{"compound": "P63mc BeO(10-10)/Pn-3m SiC2N4(100) heterostructure", "method": "ML-r2SCAN+rVV10 with HSE06 band edges", "valence-band edge of BeO above that of SiC2N4 [eV]": -1.64}
{"compound": "ScPd2In2(1 0 1) surface", "space_group": "P4/nmm, tetragonal", "method": "ML-r2SCAN meta-GGA", "workfunction [eV]": 4.05}
{"compound": "Al4(P2S6)3", "space_group": "C2, monoclinic", "system": "Br_S defect, growth conditions giving the lowest defect formation energy", "method": "ML-r2SCAN+rVV10 with HSE06 band edges", "remark": "further charges may be stable", "formation energy ΔEf with the Fermi level at the center of the bandgap [eV]": 1.50}
{"compound": "Na2LaCd4Ga5", "space_group": "P3, trigonal", "method": "ML-r2SCAN meta-GGA", "ρ(300 K) [micro-ohm cm]": 49}